According to ML-r²SCAN with HSE06 band edges, an AuCu3 contact to α-Ga2O3(0001) (remark: this method failed a lab check) has a Schottky barrier height for electrons of 1.77 eV.
At the ML-r²SCAN+rVV10 level, tetragonal Hf2Ge(211) with a cubic InP(110) overlayer (remark: this method failed a lab check) shows an interface separation energy of 2.16 J/m².
At the ML-HSE06 hybrid DFT level, an Ag vacancy defect in Ag3NaSeS (No. 199) (remark: further charges may be stable) shows an acceptor ionization energy (0/-) of 0.05 eV.
According to ML-r²SCAN+rVV10, the TiAl(101)/LiTaO3(10−10) interface (remark: this method failed a lab check) has a work of interfacial separation per unit area of 1.76 J/m².
At the ML-r2SCAN meta-GGA level, La5ZrN6 (No. 12) shows a K_0 of 143 GPa.
At the ML-r²SCANh level, Na6Ti7O14 (No. 148) shows an estimated bandgap energy of 0.95 eV.
According to ML-r2SCAN meta-GGA, YMg4B3O10 (No. 2) (remark: without LO-TO splitting) has a highest-frequency Γ mode without LO–TO splitting of 1356 1/cm.
According to ML-r²SCAN+rVV10 with HSE06 band edges, the rhombohedral CrBr3(0001)/hexagonal ZnO(0001)A heterojunction has an E_v(film) - E_v(substrate) of -1.15 eV.